Y0.5La0.5ScO3/lanthanum gallate interface (substrate: PbHfO3(001)) by an ML model of a dielectric-dependent hybrid+SOC (remark: this method failed a lab check) -> valence band offset ΔEv (positive if lower in LaGaO3) -0.09 eV
amorphous Sb47In53 by ML-r2SCAN+rVV10 (remark: a learned potential made the glass) -> Young's modulus 40.1 GPa
Fm-3m HfC(100) on Fd-3m Si(110) by ML-r2SCAN+rVV10 with HSE06 band edges (remark: this method failed a lab check) -> Schottky barrier to the conduction band 0.45 eV
Zr (space group P6_3/mmc), single germanium impurity atom by ML-DFT (r2SCAN) -> heat of solution with respect to the pure elemental solute -1.07 eV
GaGeTe (space group P63mc) by ML-DFT (r2SCAN) -> bulk elastic modulus 24.7 GPa
Ti2CTe2 (space group P-3m1), neutral C vacancy, C-rich by ML-DFT (r2SCAN) -> energy of formation 1.48 eV
zirconium disulfide monolayer contacted by antimony(01-12) by ML-r2SCAN+rVV10 -> work of adhesion W_adh for rigid separation 0.37 J/m^2
Ni5AgP (space group P4/mmm) by ML-DFT (r2SCAN) -> electrical resistivity at 300 K 14.3 μΩ cm
SrHfO3/Ba0.5Ca0.5TiO3 on Sr0.5Pb0.5Zr0.75Ge0.25O3(001) by an ML model of a dielectric-dependent hybrid+SOC (remark: this method failed a lab check) -> valence band offset ΔEv (positive if lower in Ba0.5Ca0.5TiO3) -0.81 eV
amorphous Si63P20K17 oxide by ML-r2SCAN with HSE06's shift (remark: a learned potential made the glass; this method failed a lab check) -> predicted optical band gap (Tauc) 7.10 eV
Ca0.5Ba0.5HfO3/Pb0.5Ba0.5TiO3 interface (substrate: PbHf0.25Ti0.75O3(001)) by an ML model of a dielectric-dependent hybrid+SOC (remark: this method failed a lab check) -> conduction band offset ΔEc (positive if lower in Ba0.5Ca0.5HfO3) -2.11 eV
BaCu2SiSeS3 (space group C2/c) by ML-G0W0 with spin-orbit coupling -> predicted band-gap energy 2.58 eV
LaRu2 on InGaP2(001) by ML-DFT (r2SCAN) -> energy per unit interface area -1.86 J/m^2
Al0.8125In0.1875N/Ga0.625Al0.375N interface (substrate: GaN(0001)) by ML-HSE06+SOC (remark: this method failed a lab check) -> conduction band offset ΔEc (positive if lower in In0.1875Al0.8125N) 0.11 eV
BaTmCuS3 (space group P-1) by ML-DFT (r2SCAN) -> shear modulus μ 34.2 GPa
Au6ZnGa2 (space group C2/m), (10-1) surface by ML-DFT (r2SCAN) -> surface energy 0.73 J/m^2
film of Pnma molybdenum trioxide (100) on R3c BiAlO3(11-20) by ML-r2SCAN+rVV10 with HSE06 band edges -> valence band offset ΔEv (positive if lower in BiAlO3) -1.92 eV
β-Ga1.25Al0.75O3/β-Al0.75In0.5Ga0.75O3 interface (substrate: β-Al0.75In0.25GaO3(−201)) by an ML model of a dielectric-dependent hybrid+SOC (remark: this method failed a lab check) -> valence band offset ΔEv (positive if lower in β-Al0.75In0.5Ga0.75O3) -0.41 eV
In0.6875Al0.3125As/AlAs0.5625Sb0.4375 on Al0.9375Ga0.0625Sb(001) by ML-HSE06+SOC (remark: this method failed a lab check) -> conduction band offset ΔEc (positive if lower in In0.6875Al0.3125As) 0.63 eV
K2WO4 (space group C2/m) by ML-DFT (r2SCAN) -> ion-clamped dielectric constant (r²SCAN) 2.57
non-crystalline 57ZnO-31.3SnO2-11.7In2O3 (mol%) by ML-r2SCAN+rVV10 (remark: a learned potential made the glass) -> formation energy relative to the pure elements -1.68 eV/atom
Sr23CaHf4O32 (space group Cmmm) by ML-DFT (r2SCAN) -> predicted band-gap energy 4.05 eV
P6_3/mcm pentatitanium trisilicide (10-10)/P4/mmm PdHg(110) stack by ML-r2SCAN+rVV10 (remark: this method failed a lab check) -> interface separation energy 3.34 J/m^2
interface between AgZr and a-HfO2 by ML-DFT (r2SCAN) (remark: a learned potential made the glass; this method failed a lab check) -> eWF 3.58 eV